Machine-learning estimates, not calculations

At the surrogate r2SCAN level, Ag migration by the vacancy mechanism in NiSi2 [Fm-3m] (fluorite-type, on Ni's site, paired with a vacancy of Ni) shows a migration barrier of 3.35 eV.
At the surrogate r2SCAN level, cobalt diffusing interstitially in tetragonal ZrO<sub>2</sub> (+1 charge state) shows a migration barrier of 1.55 eV.
At the estimated r2SCAN level, silver diffusing interstitially in GaN (+2 charge state) shows a migration barrier of 0.81 eV.
According to ML-estimated r2SCAN, P migration by the vacancy mechanism in HfO2 [Pca21] (polar orthorhombic, on O's site, paired with a vacancy of O, charge +1) has a migration barrier of 1.68 eV.
According to ML-estimated r2SCAN, zinc diffusing interstitially in 3C-SiC (neutral) has a migration barrier of 1.53 eV.
According to surrogate HSE06, diffusion of aluminum-site arsenic via aluminum vacancies in θ-Al<sub>2</sub>O<sub>3</sub> (-1 charge state) has a migration barrier of 3.34 eV.
At the surrogate HSE06 level, N migration by the vacancy mechanism in AlAs [F-43m] (zinc-blende, on As's site, paired with a vacancy of As, charge +3) shows a migration barrier of 2.17 eV.
According to ML-estimated r2SCAN, S migration by the vacancy mechanism in ZnTe [F-43m] (zinc-blende, on Te's site, paired with a vacancy of Te, charge 0) has a migration barrier of 1.95 eV.
At the ML-estimated r2SCAN level, sulfur diffusing interstitially in GaAs (+1 charge state) shows a migration barrier of 1.06 eV.
According to surrogate HSE06, diffusion of indium-site niobium via indium vacancies in bixbyite In<sub>2</sub>O<sub>3</sub> (-1 charge state) has a migration barrier of 3.17 eV.
At the surrogate r2SCAN level, bromine diffusing interstitially in rhombohedral LaAlO<sub>3</sub> (+1 charge state) shows a migration barrier of 1.63 eV.
According to estimated r2SCAN, Hf migration by the interstitial mechanism in ZnS [F-43m] (zinc-blende, charge +2) has a migration barrier of 1.41 eV.
According to ML-estimated HSE06, strontium diffusing interstitially in bulk 2H-MoS<sub>2</sub> (+2 charge state) has a migration barrier of 1.44 eV.
At the ML-predicted r2SCAN level, Sr migration by the vacancy mechanism in GaSb [F-43m] (zinc-blende, on Ga's site, paired with a vacancy of Ga, charge -4) shows a migration barrier of 2.37 eV.
According to ML-estimated HSE06, antimony diffusing interstitially in fluorite-type CaF<sub>2</sub> (+1 charge state) has a migration barrier of 1.03 eV.
According to estimated HSE06, Na migration by the vacancy mechanism in Ga2O3 [C2/m] (β-phase, on Ga's site, paired with a vacancy of Ga, charge -5) has a migration barrier of 1.94 eV.
According to ML-predicted HSE06, diffusion of indium-site niobium via indium vacancies in InP (-1 charge state) has a migration barrier of 1.86 eV.
According to ML-r2SCAN, diffusion of nitrogen-site chlorine via nitrogen vacancies in hexagonal BN (+3 charge state) has a migration barrier of 5.32 eV.
According to ML-estimated r2SCAN, silicon diffusing interstitially in hexagonal La<sub>2</sub>O<sub>3</sub> (-2 charge state) has a migration barrier of 1.15 eV.
According to estimated r2SCAN, titanium diffusing interstitially in rhombohedral YOF (+4 charge state) has a migration barrier of 1.99 eV.
According to ML-estimated r2SCAN, nitrogen diffusing interstitially in bixbyite Sc<sub>2</sub>O<sub>3</sub> (-1 charge state) has a migration barrier of 1.44 eV.
According to ML-predicted HSE06, Y migration by the interstitial mechanism in Si [Fd-3m] (diamond-cubic, charge +1) has a migration barrier of 1.69 eV.
According to surrogate r2SCAN, carbon diffusing interstitially in zincblende BAs (+2 charge state) has a migration barrier of 1.14 eV.
According to surrogate r2SCAN, cobalt diffusing interstitially in bixbyite Y<sub>2</sub>O<sub>3</sub> (+3 charge state) has a migration barrier of 1.59 eV.